A fitted model's guesses for known or invented materials (not simulated directly):

compound	theory	electron barrier [eV]
Co(0001) on AlF3(01−12)	ML-r2SCAN+rVV10 with HSE06 band edges	2.3